## In3O16Sc3V2 in Pmmm, no. 47
ML-r2SCAN+U results
effective mass of a hole (m*_h): 3.17 m_e

## BaCo2Si2 in I4/mmm, no. 139
ML-r2SCAN, quasi-harmonic to first order results
direction-averaged linear expansion coefficient α_L(300 K) computed with the r2SCAN functional: 10.4 10⁻⁶/K

## Tl on GaSb(100)
ML-r²SCAN results
interfacial energy γ: 0.45 J m-2

## Ag2InO4Sc in P-3m1, no. 164, Ag-site Ca
ML-HSE06 results
remark: further charges may be stable
ε(+/0) − E_v: 2.13 eV

## In0.6875Ga0.3125As/Al0.625Ga0.375As0.5Sb0.5 on AlAs(001)
ML-HSE06 + spin-orbit coupling results
remark: this method failed a lab check
band offset VBM(In0.6875Ga0.3125As) − VBM(Al0.625Ga0.375As0.5Sb0.5): -0.13 eV

## Cu2Ge3Hf3(1 3 0) slab in Cmcm, no. 63
ML-RPBE results
O adsorption energy (RPBE): -2.47 eV

## HfMn2Rh9 in Pmmm, no. 47
ML-HSE06 results
predicted E_g: 0.00 eV

## Sr3CuO in C2/c
ML-r2SCAN+rVV10 results
formation energy: -1.08 eV atom⁻¹

## amorphous Bi67Nb33 oxide
ML-r2SCAN+rVV10 results
remark: a learned potential made the glass
modulus of elasticity in tension: 53 GPa

## amorphous Zr0.43Ta0.26Te0.21Lu0.1O2.08
ML-r2SCAN+rVV10 results
remark: a learned potential made the glass
mass density (ρ): 6.42 g/cm^3

## Ca2GaO6Sb in I4/m, no. 87
ML-r2SCANh results
ε_∞: 3.74

## In2Se5Si in Cmc21, no. 36
ML-r2SCAN+rVV10 results
formation energy: -0.57 eV atom⁻¹

## amorphous As21Ge22Se48Si9
an ML model of a learned potential results
mass density (ρ): 4.13 g/cm^3

## α-FeSi2 on β-Ga2O3(001)
ML-r²SCAN results
interfacial energy γ: 0.57 J m-2

## monolayer GaSe on NiTe2
ML-r2SCAN+rVV10 results
work of separation without relaxation: 0.26 J m-2

## amorphous Zn43Y40P17 oxide
ML-r²SCAN results
remark: a learned potential made the glass
low-frequency dielectric constant: 13.9

## Ca2HfK2O10Ta2 in P21/c, no. 14
ML-r²SCAN results
predicted E_g: 3.28 eV

## Ba2BiFeO5 in Cmc21, no. 36, migration of the Ba vacancy, ion charge: 2, path: the easiest
ML-r2SCAN+U on a learned potential's paths results
diffusion barrier: 1.32 eV

## LiO6WYYb in P21, no. 4
ML-r2SCANh results
static ε_r: 20.9

## AlPd2Y6 in Immm, no. 71
ML-r²SCAN results
ω_p: 1.56 eV

## Cl4MnNa2 in Cmmm, no. 65
ML-r2SCAN+U results
remark: without LO-TO splitting
highest Γ-point phonon frequency: 254 cm^-1

## amorphous Al16Co72P12
ML-r²SCAN results
remark: a learned potential made the glass; the modulus is about 15% above a fully relaxed glass's
modulus of elasticity in tension: 161 GPa

## Mg4NiSb3As3Ir6 in Pm, (30-2) surface
ML-RPBE results
C adsorption energy (RPBE): 2.55 eV

## FeIr8(3 0 1) slab in I4/mmm, no. 139
ML-RPBE results
H adsorption energy (RPBE): -0.39 eV

## NiSi2(110)/MoS2 monolayer
ML-r2SCAN+rVV10 results
work of separation without relaxation: 0.37 J m-2

## amorphous Al6P68Ti26
ML-r²SCAN results
remark: a learned potential made the glass
formation energy relative to the pure elements: -0.59 eV atom⁻¹

## FeNa2Se2 in Ibam, no. 72, absolute temperature 300 K
ML-r²SCAN results
lattice thermal conductivity κ_pure of isotopically pure material: 1.47 W/m-K

## Ca2LaSi6 in Pnnm, no. 58
ML-r²SCAN results
modulus of elasticity in shear: 37.4 GPa

## amorphous Zr0.67Ti0.17Ta0.16O2.08
ML-r2SCAN with HSE06's shift results
remark: a learned potential made the glass; this method failed a lab check
predicted E_Tauc: 4.47 eV

## β-titanium, Rh as a dilute alloying solute
ML-r²SCAN results
solution energy relative to the elemental solute: -1.66 eV

## Te5Mo2W3O25 in P-4m2
ML-r²SCAN results
static ε_r: 24.5

## KTl3Be2F8 in P-3m1, O on F's site
ML-HSE06 results
remark: further charges may be stable
ε(0/-) − E_v: 1.94 eV